- orthorhombic AgZn2GaS4 in Pmn2_1, silver diffusing interstitially, ion charge: 1, path: the easiest: ML-HSE06 on a learned potential's paths migration energy ΔEm 0.21 eV
- monoclinic BiGaIr2S6 in P2_1/m, iridium diffusion via vacancies, ion charge: 2, path: the easiest: ML-r2SCAN+rVV10 on a learned potential's paths migration energy ΔEm 2.51 eV
- tetragonal BaCa2La6Y3S12 in P4/mmm, sulfur diffusion via vacancies, path: the easiest: ML-r2SCAN on a learned potential's paths migration energy ΔEm 2.29 eV
- tetragonal calcium molybdenum oxide in I4_1/a, calcium diffusion via vacancies, ion charge: 2, path: the easiest: ML-HSE06 on a learned potential's paths migration energy ΔEm 1.90 eV
- chalcopyrite GaAlP2, aluminum diffusing interstitially, ion charge: 3, path: the easiest: ML-HSE06 on a learned potential's paths migration energy ΔEm 1.27 eV
- trigonal La2U3Fe8O24 in P-31m, iron diffusion via vacancies, ion charge: 1, path: the easiest: ML-r2SCAN on a learned potential's paths migration energy ΔEm 1.73 eV
- wurtzite-derived Zn3MoN4, zinc diffusion via vacancies, ion charge: 2, path: the easiest: ML-HSE06 on a learned potential's paths migration energy ΔEm 1.22 eV
- trigonal TaNb2Se4S2 in P3m1, selenium diffusion via vacancies, path: the easiest: ML-r2SCAN on a learned potential's paths migration energy ΔEm 1.24 eV
- triclinic Al14Sn2SeS7 in P-1, aluminum diffusing interstitially, path: the easiest: ML-r2SCAN on a learned potential's paths migration energy ΔEm 0.76 eV
- hexagonal K2PdO3 in P6_3/mcm, potassium diffusion via vacancies, ion charge: 3, path: the easiest: ML-r2SCAN on a learned potential's paths migration energy ΔEm 0.57 eV
- tetragonal TbRu2P2 in P4/nmm, terbium diffusing interstitially, path: the easiest: ML-r2SCAN on a learned potential's paths migration energy ΔEm 1.30 eV
- orthorhombic CsZnIn2P3 in Ama2, zinc diffusion via vacancies, ion charge: 3, path: the easiest: ML-r2SCAN+rVV10 on a learned potential's paths migration energy ΔEm 1.37 eV
- monoclinic BaLa2TiO6 in Pc, lanthanum diffusion via vacancies, ion charge: 2, path: the easiest: ML-r2SCAN on a learned potential's paths migration energy ΔEm 2.12 eV
- trigonal RaIr2P2 in P3_221, phosphorus diffusion via vacancies, path: the easiest: ML-r2SCAN on a learned potential's paths migration energy ΔEm 2.20 eV
- orthorhombic K2ThCdIn12S18 in Pmc2_1, sulfur diffusion via vacancies, ion charge: -2, path: the easiest: ML-HSE06 on a learned potential's paths migration energy ΔEm 1.09 eV
- TlGaCl4 in Pnma, Cl migration by the vacancy mechanism, charge: -1, path: the easiest: ML-HSE06 on a learned potential's paths migration energy ΔEm 0.28 eV
- tetragonal Ra2SnSe4 in I4/mmm, radium diffusion via vacancies, ion charge: 2, path: the easiest: ML-r2SCAN on a learned potential's paths migration energy ΔEm 0.95 eV
- rhombohedral magnesium zirconium trioxide in R-3, magnesium diffusion via vacancies, ion charge: 2, path: the easiest: ML-r2SCAN on a learned potential's paths migration energy ΔEm 1.55 eV
- monoclinic Sr3Y(CN2)2F5 in Cm, strontium diffusing interstitially, ion charge: 2, path: the easiest: ML-HSE06 on a learned potential's paths migration energy ΔEm 0.94 eV
- cubic SrPdSe in F-43m, palladium diffusing interstitially, ion charge: 2, path: the easiest: ML-r2SCAN on a learned potential's paths migration energy ΔEm 0.39 eV
- triclinic NaC6O3NH2F2 in P-1, sodium diffusing interstitially, ion charge: 1, path: the easiest: ML-HSE06 on a learned potential's paths migration energy ΔEm 0.40 eV
- hexagonal Ca3BN3 in P6_3/mmc, calcium diffusion via vacancies, ion charge: 2, path: the easiest: ML-HSE06 on a learned potential's paths migration energy ΔEm 0.99 eV
- tetragonal Sn2SF2 in I4/mmm, sulfur diffusing interstitially, ion charge: 2, path: the easiest: ML-r2SCAN+rVV10 on a learned potential's paths migration energy ΔEm 0.31 eV
- Zn2OS in I-42d, Zn migration by the interstitial mechanism, charge: 2, path: the easiest: ML-r2SCAN on a learned potential's paths migration energy ΔEm 0.43 eV